Predictions of a model fitted to DFT for possibly hypothetical materials

| Compound | Space group | Method | Electron effective mass m* [m_e] |
|---|---|---|---|
| SrZrAs2O8 | P-3m1 | ML-DFT-r2SCAN | 0.8 |
| Ti₄Bi₂LiCsO₁₂ | #38 | ML-DFT-r2SCAN | 1.4 |
| W₂CoYO₈ | #2 | ML-r2SCAN+U | 5 |
| ThBaK₂S₄ | #10 | ML-r2SCAN+rVV10 | 0.8 |
| MgLi₁₄F₁₆ | #139 | ML-DFT-r2SCAN | 0.8 |
| TiC₂O₄·2H₂O | #62 | ML-r2SCAN+rVV10 | 4 |
| As3(PO4)2 | P21/c | ML-r2SCAN+U | 3 |
| TcCs₂F₇ | #15 | ML-DFT-r2SCAN | 46 |
| LiCs₂PO₄ | #36 | ML-DFT-r2SCAN | 0.5 |
| Be₂₇PoS₂₆ | #160 | ML-DFT-r2SCAN | 0.5 |
| In₂BiSe₄ | #126 | ML-r2SCAN+rVV10 | 0.5 |
| CoTc₂H₁₂C₁₁N₂O₁₁ | #2 | ML-r2SCAN+rVV10 | 9 |
| ZnPu₂NaF₁₄ | #2 | ML-DFT-r2SCAN | 30 |
| InAuGeS₃ | #63 | ML-DFT-r2SCAN | 0.4 |
| NaVAg2Te2Se2 | P21 | ML-r2SCAN+rVV10 | 4 |
| MnMgCl₄ | #121 | ML-r2SCAN+U | 4 |